compound	symmetry	functional	estimated Eg [eV]
monoclinic Al2SeS2	#12	ML-r²SCAN+rVV10	2.18